Values estimated by a neural network for materials that may not exist (not simulated directly)

| compound | space group | functional | reflectance below the gap |
|---|---|---|---|
| Rb2ZrO3 (rubidium metazirconate) | Cmce | ML-DFT (r2SCAN) | 0.0677 |
| MgAg2GeS4 | I-4 | ML-DFT (r2SCAN) | 0.169 |
| CdAg2GeSe4 | R3c | ML-hybrid DFT (HSE06) | 0.207 |
| Ac2ZnCr2Ge2O10 | Ama2 | ML-hybrid DFT (HSE06) | 0.104 |